Estimates for ideal, clean interfaces

{"compound": "I4/mcm CoSn2(100) on Pbam Y4C5(010)", "method": "ML-r2SCAN+rVV10", "separation work [J m-2]": 2.19}
{"compound": "SrZn2As2(10-11) [P-3m1] grown on Ge(100) [Fd-3m]", "method": "ML-r2SCAN+rVV10", "separation work [J m-2]": 0.9}
{"compound": "CuTe(001) [Pmmn] grown on CuAu(001) [P4/mmm]", "method": "ML-r2SCAN+rVV10", "separation work [J m-2]": 1.45}
{"compound": "Pm-3n Nb3Sn(110) on Fm-3m Ir(111)", "method": "ML-r2SCAN+rVV10", "separation work [J m-2]": 5.46}